1. SrLa2ZrO6 (R-3, no. 148): ML-DFT-r2SCAN (remark: without LO-TO splitting) highest-frequency Γ mode without LO–TO splitting 646 1/cm